Estimated by a model fitted to DFT

Crystal & System & Theory & Remark & Result \\
\hline
diamond (C) & N-on-C substitution with substitutional Ag on the C site as its nearest neighbour & surrogate HSE06 & shallow levels aren't counted & -1/-2 thermodynamic level (from VBM) 3.58 eV \\
bixbyite Y2O3 & Y-site Sr with an adjacent Y vacancy with charge -4 & ML-predicted r2SCAN & - & activation energy for migration 2.62 eV \\
3C-SiC & Zr_C-V_Si complex & surrogate HSE06 & shallow levels aren't counted & transition level above valence band (0/-1) 1.75 eV \\
alpha-Al2O3 & Ge substituting for Al next to substitutional Sr on the Al sublattice & ML-estimated HSE06 & - & binding energy (positive if they attract) (Fermi level at the valence band's top) -0.19 eV \\